Neural-network predictions for possibly hypothetical materials.

With ML-HSE06+SOC, we obtain for the ZnxCd1−xSe (x = 0.5)/Al0.75Ga0.25As0.25Sb0.75 heterojunction grown on InP(001) (remark: this method failed a lab check) a CBM of Al0.75Ga0.25As0.25Sb0.75 relative to Zn0.5Cd0.5Se of 0.82 eV.
Calculations on La11Cr4MnSi20 (space group P4) with ML-GGA-PBEsol yield a B_0 of 95 GPa.
Calculations on SrSn3Nb8O24 (space group C2) with ML-r²SCAN (remark: without LO-TO splitting) yield a highest optical phonon frequency at Γ of 917 cm-1.
With ML-r2SCAN with HSE06's shift, we obtain for amorphous WO3-In2O3-GeO2 (17.4 mol% GeO2 and 16.3 mol% In2O3, balance WO3) (remark: a learned potential made the glass; this method failed a lab check) an estimated E_Tauc of 4.15 eV.
Calculations on Cr3Hf/Al2O3 with ML-r²SCAN (remark: a learned potential made the glass) yield a work of separation with slabs frozen at the interface geometry of 3.08 J m⁻².
With ML-r2SCAN+rVV10 and HSE06, we obtain for BaCaMgBi2 (space group Cmc2_1) an ε_∞ of 10.7.
Calculations on amorphous Si39Sr61 with ML-r²SCAN (remark: a learned potential made the glass; the modulus is about 15% above a fully relaxed glass's) yield an elastic modulus of 29.8 GPa.
Calculations on Ca4MgO5 (space group R-3m) with ML-r2SCAN+U, with HSE06's ε∞ yield a static k value of 14.5.